ML-r2SCAN predicts that a dilute Cu solute in Zr in P63/mmc, no. 194 has a solution enthalpy referenced to the pure solute element of 0.58 eV.
ML-r2SCAN gives a dilute La solute in Pt in Fm-3m, no. 225 a solution enthalpy referenced to the pure solute element of -2.50 eV.